Estimated by a model fitted to DFT

formula & functional & work of separation W$_{sep}$ [J/m^2] \\
\hline
Ru$_{5}$Si$_{3}$(110) (Pbam) deposited on Pd$_{3}$Sn(110) (Pm$\bar{3}$m) & ML-predicted r2SCAN+rVV10 & 4.2 \\